Task: estimate the ML-r2SCAN result for glassy Sn0.18Ge0.07P0.04Se0.71 (remark: a learned potential made the glass).
Answer: static dielectric constant ε0 12.0